Surrogate-model predictions

## Im-3m Ta(110) on P42/mnm Ti2N(110)
ML-predicted r2SCAN+rVV10 results
work of separation: 3.75 J/m²

## Cmce Ga(111) on a F-43m AlSb(110) substrate
ML-predicted r2SCAN+rVV10 results
remark: this method failed a lab check: work of separation
work of separation: 1.06 J/m²

## Fm-3m Pd(100) on a C2/m CoGe(110) substrate
ML-predicted r2SCAN+rVV10 results
work of separation: 3.68 J/m²

## P4/mmm MnIr(110) on a R-3m Sr2NI(0001) substrate
ML-predicted r2SCAN+rVV10 results
remark: this method failed a lab check: work of separation
work of separation: 0.55 J/m²

## Fd-3m ZnAl2O4(110) on a F-43m CuBr(110) substrate
ML-predicted r2SCAN+rVV10 results
work of separation: 0.81 J/m²

## R-3m B(01-12) on a Pnma SrCaSn(100) substrate
ML-predicted r2SCAN+rVV10 results
work of separation: 2.01 J/m²

## Cmc2_1 BaMgF4(010) on a Pnma ScAlO3(100) substrate
ML-predicted r2SCAN+rVV10 results
work of separation: 0.87 J/m²

## P63/mmc TiSe(10-10) on P4/nmm TaMoN(001)
ML-predicted r2SCAN+rVV10 results
work of separation: 0.97 J/m²

## Cmcm Fe3Al2Si4(001) on a P2_1/m Pt6Si5(001) substrate
ML-predicted r2SCAN+rVV10 results
work of separation: 3.67 J/m²

## Fm-3m Th(110) on a R-3m Sr2NI(11-20) substrate
ML-predicted r2SCAN+rVV10 results
remark: this method failed a lab check: work of separation
work of separation: 1.23 J/m²

## P4/nmm CuMnAs(100) on a F-43m ScAuSn(100) substrate
ML-predicted r2SCAN+rVV10 results
remark: this method failed a lab check: work of separation
work of separation: 1.71 J/m²

## Pm-3m TiIr3(100) on a Pnma Cs2S(100) substrate
ML-predicted r2SCAN+rVV10 results
remark: this method failed a lab check: work of separation
work of separation: 0.67 J/m²